NaLiBe3O4 in No. 2 by ML-r²SCAN shifted to the HSE06 gap => refractive index n (λ = 589 nm) 1.63
SrTaO2N in No. 46 by ML-r²SCAN shifted to the HSE06 gap => refractive index n (λ = 589 nm) 2.70
CaRh2S4 in No. 63 by ML-r²SCAN+rVV10 shifted to the HSE06 gap => refractive index n (λ = 589 nm) 4.40
Sr7H12Br2 in P-6 by ML-r²SCAN shifted to the HSE06 gap => refractive index n (λ = 589 nm) 1.97
NaSbF4 in P213 by ML-r²SCAN shifted to the HSE06 gap => refractive index n (λ = 589 nm) 1.60
InGaSiIrF9 in No. 156 by ML-r²SCAN shifted to the HSE06 gap => refractive index n (λ = 589 nm) 1.68
Ga2Si2O7 in No. 14 by ML-r²SCAN shifted to the HSE06 gap => refractive index n (λ = 589 nm) 1.70
Pb2InGaTe5 in P21/c by ML-r²SCAN+rVV10 shifted to the HSE06 gap => refractive index n (λ = 589 nm) 4.53